Output of a DFT surrogate for possibly hypothetical materials (not first-principles results):

ML-HSE06 hybrid DFT predicts that Ge27Si20S53 glass (remark: a learned potential made the glass) has a predicted Eg (without band tails) of 2.48 eV.
ML-r²SCAN+rVV10 predicts that amorphous Ga26In17Se57 (remark: a learned potential made the glass) has a Young modulus of 38.9 GPa.